Machine-learning estimates, not calculations

Crystal & Symmetry & Case & Functional & Remark & Result \\
\hline
InGaZnO4 & - & W atom at an interstitial site in the +3 charge state, ordered crystalline & ML-r2SCAN & - & migration barrier 1.19 eV \\
h-BN & P63/mmc & Ca-on-B substitution paired with interstitial Be at nearest-neighbour distance & surrogate HSE06 & - & binding energy in the neutral charge state 3.91 eV \\
monoclinic HfO2 & - & Be interstitial beside Sc at a Hf site & estimated HSE06 & - & fixed-charge binding energy (q = +1) 0.88 eV \\
beta-SiC & - & single N interstitial in the first coordination shell of a single In atom replacing Si & surrogate HSE06 & shallow levels aren't counted & transition level above valence band (+1/0) 0.57 eV \\
ZnO & P63mc & Te(i) with charge +2, wurtzite & ML-estimated r2SCAN & - & diffusion barrier 0.79 eV \\
wurtzite BeO & - & diffusing Au interstitials in the -1 charge state & surrogate r2SCAN & - & kinetic barrier to long-range diffusion 1.03 eV \\
CdTe & - & Sn interstitial [+4], zinc-blende & ML-r2SCAN & - & activation energy for migration 1.27 eV \\
Y2O3 & Ia-3 & Pd migration by the interstitial mechanism, bixbyite, charge +3 & ML-predicted HSE06 & - & migration barrier 1.69 eV \\
HfZrO4 & Pc & complex of substitutional In on the Hf sublattice and substitutional N on the O sublattice, an ordered alloy & estimated HSE06 & - & binding energy (positive if they attract) (In_Hf(-1) + N_O(+1) → In_Hf–N_O(0)) 0.48 eV \\
θ-Al2O3 & - & first-neighbour pair formed by the N_i defect and a single Cl atom replacing O & ML-estimated HSE06 & - & binding energy in the neutral charge state 4.36 eV \\
rutile SnO2 & P42/mnm & complex of one C atom in place of a host O atom and an extra H atom between lattice sites at nearest-neighbour separation & surrogate HSE06 & shallow levels aren't counted & distance of the +3/0 level below the conduction band 0.75 eV \\
HfSiO4 & I41/amd & single C interstitial adjacent to Al substituting for Si & estimated HSE06 & - & charge-conserving binding energy for Al_Si(-1) + C_i(-1) → Al_Si–C_i(-2) -0.18 eV \\
zinc-blende ZnSe & - & Li_Zn substitutional defect as a nearest neighbour of the Re-on-Zn substitution & estimated HSE06 & - & binding energy for E_F pinned at the valence band's top 0.78 eV \\
alpha-quartz SiO2 & - & Si vacancy paired with a single F interstitial at nearest-neighbour distance & surrogate HSE06 & - & binding energy of the -1 complex 1.7 eV \\
α-quartz GeO2 & - & Zr on Ge's site next to interstitial Cl & ML-predicted HSE06 & - & binding energy (positive if they attract) (between neutral defects) 0.68 eV \\
β-Si3N4 & - & Se_N-Mn_i complex & surrogate HSE06 & - & binding energy for E_F pinned at the valence band's top -1.55 eV \\